| formula | symmetry | system | theory | remark | result |
|---|---|---|---|---|---|
| CdGeAs2(110)/ThN(111) interface | - | - | ML-r2SCAN+rVV10 | this method failed a lab check | work of separation W_sep 2.61 J m-2 |
| Sr6ZrO8 | Fm-3m, cubic | Ag replacing O, at the allowed chemical potentials that minimize its formation energy | ML-r2SCAN with HSE06 band edges | further charges may be stable | midgap formation energy 2.35 eV |